Task: estimate the ML-r2SCAN+rVV10 result for S13H8F2O (C2/c).
Answer: effective mass of holes in the c direction 4 m₀

Task: estimate the ML-r2SCAN+rVV10 result for Cd5Al2Se8 (Pc).
Answer: effective mass of holes in the c direction 1.6 m₀

Task: estimate the ML-r2SCAN result for Mg2SeS (R3m).
Answer: effective mass of holes in the c direction 4 m₀

Q: What does ML-r2SCAN give for Rh2TeO6 (P321)?
A: The effective mass of holes in the c direction is 4 m₀.

Task: estimate the ML-r2SCAN+rVV10 result for TeHfO4 (Pmmn).
Answer: effective mass of holes in the c direction 2.4 m₀

Task: estimate the ML-r2SCAN result for HfOS (P4/nmm).
Answer: effective mass of holes in the c direction 1.3 m₀

Q: What does ML-r2SCAN give for NPdBiO6 (P312)?
A: The effective mass of holes in the c direction is 1.8 m₀.

Q: What does ML-r2SCAN give for Na2SmMoO4(PO4) (P-3m1)?
A: The effective mass of holes in the c direction is 14 m₀.